Values estimated by a neural network for materials that may not exist.

Formula & Symmetry & System & Functional & Result \\
\hline
aluminum antimonide & P6$_{3}$mc, hexagonal & evaluated at temperature T = 300 K & ML-r2SCAN+rVV10 & isotope-pure lattice thermal conductivity (LTC) 49 W m-1 K-1 \\
orthorhombic potassium magnesium chloride & - & evaluated at temperature T = 300 K & ML-r2SCAN+rVV10 & isotope-pure lattice thermal conductivity (LTC) 1.46 W m-1 K-1 \\
PdPoIBr & P-1 & - & ML-r2SCAN+rVV10 & isotope-pure κ$_{ph}$ at T = 300 K, averaged over directions (BTE, r2SCAN) 1.07 W m-1 K-1 \\
SrY2Te4 & R-3m & - & ML-r2SCAN & isotope-pure κ$_{ph}$ at T = 300 K, averaged over directions (BTE, r2SCAN) 3.14 W m-1 K-1 \\
Ba6CeH11I2Br2 & P3m1 & temperature: 300 & ML-r2SCAN+rVV10 & isotope-pure κ$_{ph}$ at T = 300 K, averaged over directions (BTE, r2SCAN) 2.28 W m-1 K-1 \\
ZrNb$_{3}$O$_{6}$ & R-3, rhombohedral & evaluated at temperature T = 300 K & ML-r2SCAN+U & isotope-pure lattice thermal conductivity (LTC) 12.3 W m-1 K-1 \\
ZnTeO3 & Pnma & at 300 K & ML-r2SCAN+U & isotope-pure lattice thermal conductivity (LTC) 1.68 W m-1 K-1 \\
LiMoO$_{3}$ & P-1, triclinic & evaluated at temperature T = 300 K & ML-r2SCAN+rVV10 & isotope-pure lattice thermal conductivity (LTC) 6.1 W m-1 K-1 \\
K$_{4}$S$_{4}$Sn$_{12}$Ge$_{7}$ & P-43n, cubic & temperature: 300 & ML-r2SCAN & isotope-pure κ$_{ph}$ at T = 300 K, averaged over directions (BTE, r2SCAN) 1.08 W m-1 K-1 \\
Rb$_{3}$TiCo$_{2}$Br$_{9}$ & P1, triclinic & evaluated at temperature T = 300 K & ML-r2SCAN+U+rVV10 & isotope-pure lattice thermal conductivity (LTC) 0.39 W m-1 K-1 \\
MgZn2Se3 & Cc & - & ML-r2SCAN & isotope-pure κ$_{ph}$ at T = 300 K, averaged over directions (BTE, r2SCAN) 12.0 W m-1 K-1 \\
Rb$_{2}$Hg$_{3}$Br$_{8}$ & Cm, monoclinic & evaluated at temperature T = 300 K & ML-r2SCAN+rVV10 & isotope-pure lattice thermal conductivity (LTC) 0.240 W m-1 K-1 \\
Pb$_{4}$MnTe$_{5}$ & I-4, tetragonal & evaluated at temperature T = 300 K & ML-r2SCAN+rVV10 & isotope-pure lattice thermal conductivity (LTC) 0.87 W m-1 K-1 \\
HfBr4 & P2/c & at 300 K & ML-r2SCAN+rVV10 & isotope-pure lattice thermal conductivity (LTC) 0.57 W m-1 K-1 \\
copper germanate & C2/c, monoclinic & evaluated at temperature T = 300 K & ML-r2SCAN+U & isotope-pure lattice thermal conductivity (LTC) 7.7 W m-1 K-1 \\
Ba$_{3}$Sc$_{2}$TeO$_{9}$ & P6$_{3}$mc, hexagonal & evaluated at temperature T = 300 K & ML-r2SCAN & isotope-pure lattice thermal conductivity (LTC) 1.90 W m-1 K-1 \\
Ni3TiO5 & P-1 & at 300 K & ML-r2SCAN+U & isotope-pure lattice thermal conductivity (LTC) 10.2 W m-1 K-1 \\
CsAl$_{3}$(SeO$_{3}$)$_{2}$F$_{6}$ & P6$_{3}$mc, hexagonal & evaluated at temperature T = 300 K & ML-r2SCAN & isotope-pure lattice thermal conductivity (LTC) 2.86 W m-1 K-1 \\
BaAg$_{2}$SnTe$_{3}$S & P1, triclinic & evaluated at temperature T = 300 K & ML-r2SCAN+rVV10 & isotope-pure lattice thermal conductivity (LTC) 0.44 W m-1 K-1 \\
Si$_{2}$Te$_{5}$ & P2$_{1}$/m, monoclinic & - & ML-r2SCAN+rVV10 & isotope-pure κ$_{ph}$ at T = 300 K, averaged over directions (BTE, r2SCAN) 1.09 W m-1 K-1 \\
Ca3AsN & Pnma & at 300 K & ML-r2SCAN & isotope-pure lattice thermal conductivity (LTC) 2.64 W m-1 K-1 \\
HfMnO$_{4}$ & I4$_{1}$/amd, tetragonal & - & ML-r2SCAN & isotope-pure κ$_{ph}$ at T = 300 K, averaged over directions (BTE, r2SCAN) 9.5 W m-1 K-1 \\
Pb4Sn2NbSbO13 & C2 & temperature: 300 & ML-r2SCAN & isotope-pure κ$_{ph}$ at T = 300 K, averaged over directions (BTE, r2SCAN) 0.97 W m-1 K-1 \\